Q: What does ML-DFT-r2SCAN give for V2B3 on InP(110)?
A: The interfacial energy is 1.74 J m⁻².

Q: What does ML-DFT-r2SCAN give for a Pt5Ga3/AlP(001) Schottky junction?
A: The interfacial energy is 0.35 J m⁻².

Q: What does ML-DFT-r2SCAN give for a TiCu2Al/CdZnTe2(001) Schottky junction?
A: The interfacial energy is 0.87 J m⁻².

Q: What does ML-DFT-r2SCAN give for a HfW2/4H-SiC(0001) Schottky junction?
A: The interfacial energy is 0.59 J m⁻².

Q: What does ML-DFT-r2SCAN give for a ZrH/Si(110) Schottky junction?
A: The interfacial energy is -0.20 J m⁻².

Task: estimate the ML-DFT-r2SCAN result for an Au5Sn/GaN(0001) Schottky junction.
Answer: interfacial energy 0.87 J m⁻²

Task: estimate the ML-DFT-r2SCAN result for a PdCoO2/InGaP2(110) Schottky junction.
Answer: interfacial energy -1.81 J m⁻²

Task: estimate the ML-DFT-r2SCAN result for Y2C on Ge(001).
Answer: interfacial energy -1.14 J m⁻²

Task: estimate the ML-DFT-r2SCAN result for a Hf5Si3/Si(001) Schottky junction, with interfacial Sr.
Answer: interfacial energy 0.85 J m⁻²

Task: estimate the ML-DFT-r2SCAN result for a PtTe2/ZnTe(110) Schottky junction.
Answer: interfacial energy 0.66 J m⁻²

Task: estimate the ML-DFT-r2SCAN result for Sc3Si5 on InAlAs2(001).
Answer: interfacial energy 0.22 J m⁻²

Q: What does ML-DFT-r2SCAN give for a Ti3Ga/InGaAs2(001) Schottky junction?
A: The interfacial energy is 0.01 J m⁻².

Task: estimate the ML-DFT-r2SCAN result for OsB2 on AlGaSb2(110).
Answer: interfacial energy 1.21 J m⁻²

Q: What does ML-DFT-r2SCAN give for a NiP/InAlP2(110) Schottky junction?
A: The interfacial energy is 1.16 J m⁻².

Q: What does ML-DFT-r2SCAN give for MgGa2 on AlGaN2(10-10)?
A: The interfacial energy is 1.09 J m⁻².

Q: What does ML-DFT-r2SCAN give for an Ag/In2AsP(001) Schottky junction?
A: The interfacial energy is 0.74 J m⁻².

Task: estimate the ML-DFT-r2SCAN result for a Ni3B/Ge(001) Schottky junction.
Answer: interfacial energy 0.82 J m⁻²

Q: What does ML-DFT-r2SCAN give for a CaSn3/Ga2AsSb(110) Schottky junction?
A: The interfacial energy is 0.07 J m⁻².

Q: What does ML-DFT-r2SCAN give for a Hf2Ni/ZnS(110) Schottky junction?
A: The interfacial energy is -0.28 J m⁻².

Q: What does ML-DFT-r2SCAN give for a MoAl5/Si(001) Schottky junction?
A: The interfacial energy is 1.17 J m⁻².

Task: estimate the ML-DFT-r2SCAN result for ZrGe2 on InAs(001).
Answer: interfacial energy 0.01 J m⁻²

Task: estimate the ML-DFT-r2SCAN result for a HfMo2/InAlP2(001) Schottky junction.
Answer: interfacial energy 0.01 J m⁻²

Q: What does ML-DFT-r2SCAN give for MgLa on diamond(110)?
A: The interfacial energy is 3.14 J m⁻².

Task: estimate the ML-DFT-r2SCAN result for a Mo3P/AlGaN2(000-1) Schottky junction.
Answer: interfacial energy 1.53 J m⁻²

Q: What does ML-DFT-r2SCAN give for a TaB2/AlN(000-1) Schottky junction?
A: The interfacial energy is 1.58 J m⁻².

Q: What does ML-DFT-r2SCAN give for a TaB/CdS(0001) Schottky junction?
A: The interfacial energy is 1.24 J m⁻².

Task: estimate the ML-DFT-r2SCAN result for a V3Pd/In2AsP(110) Schottky junction.
Answer: interfacial energy 0.40 J m⁻²

Q: What does ML-DFT-r2SCAN give for TaNi2 on 6H-SiC(000-1)?
A: The interfacial energy is 1.64 J m⁻².

Q: What does ML-DFT-r2SCAN give for Hf2Si on Ga2AsP(001)?
A: The interfacial energy is 0.48 J m⁻².

Q: What does ML-DFT-r2SCAN give for a NbNi3/Si(001) Schottky junction?
A: The interfacial energy is 0.06 J m⁻².

Q: What does ML-DFT-r2SCAN give for TiN on AlSb(110)?
A: The interfacial energy is 1.64 J m⁻².

Q: What does ML-DFT-r2SCAN give for a Hf2Ga3/InGaP2(001) Schottky junction?
A: The interfacial energy is 0.38 J m⁻².